Estimates, from a fitted model

# ML-estimated thermal conductivity [W/(m K)]; ML-estimated bulk modulus [GPa]
SnNa2SO6 | 2.29, 60
InAgCl4 | 0.58, 18.6
Ga4Zn2Zr3S14 | 1.54, 50
Pt3Al2Mg3O12 | 6.7, 174
Mn0.97Cd0.03P | 8.8, 116
La5Si1.62Ge1.38 | 1.16, 56
CaSrSi2O6 | 2.85, 95
Be0.14Zn0.86O (P63mc) | 12.1, 150
Ag9K7S8 | 0.89, 34.9
TcO1.8S0.2 (P21/c) | 8.3, 197
Bi12Fe4Nd | 2.42, 65
MoHoIO4 | 2.52, 56
Sn3RbI13 | 0.406, 9.1
Cu3InCs9I6Cl12 | 0.388, 13.8
Hf4CeP12 | 3.90, 121
Al3ErCa4O10 (Cm) | 2.09, 124
TlAsO4 (thallic arsenate) | 5.5, 74
Rb8GeS6 | 0.72, 19.8
LiY(CrO4)2 | 4.02, 95
Rb3GaPt2 (P21/c) | 3.38, 21.9
Cr9Ru8Nd26 | 1.03, 55
KAg5Te3 | 0.210, 36.1
Tl3SbSe3 (Pnma) | 0.307, 19.0
SnLiGe | 20.2, 44.1
ZnSnP1.8As0.2 | 4.26, 70
BiGdSr2O6 | 1.85, 125
CaReO3 | 5.1, 176
Sb5As2Hg3F37 | 0.89, 19.9
Al3Rb3Ge7Se20 | 0.65, 23.0
Ho2Tm4Mn2O13 | 1.76, 175
La5Br4 | 6.3, 38.3
Ag3CdAl5Se10 | 0.75, 49.7